Machine-learning estimates, not calculations

estimated HSE06 run on zinc-blende GaAs (F-43m), Mg on Ga's site next to Sr on Ga's site finished: E_bind (positive means attraction) for neutral pair from neutral constituents = 0.41 eV
estimated HSE06 run on α-Al2O3 (R-3c), Al on O's site next to Fe on Al's site finished: E_bind (positive means attraction) for EF at midgap = 2.62 eV
ML-predicted HSE06 run on β-Si3N4 (P6_3/m, #176), sulfur hopping between interstitial positions, +2 charge state finished: migration barrier = 0.67 eV
ML-predicted HSE06 run on AlN, complex of a cadmium-on-aluminum substitution and a vanadium interstitial finished: E_bind (positive means attraction) for EF at the CBM = 0.27 eV